Machine-learning estimates for real and hypothetical materials.

amorphous Si0.87Mg0.13O0.75N0.75 / ML-r2SCAN (remark: a learned potential made the glass) / dielectric constant κ (static): 7.12
amorphous Nb91N9 oxide / ML-r2SCAN (remark: a learned potential made the glass) / dielectric constant κ (static): 24.4
Pd4Au3Sb (I4/mmm) / ML-r2SCAN / Drude plasma energy ħΩ_p: 5.08 eV
(221)-oriented Ca2Rh5GaSi2 surface (P4/mbm) / an ML model of the study of adsorption in HSE06 (starting from r2SCAN's structures) / DFT-HSE06 adsorption energy of atomic hydrogen: -0.98 eV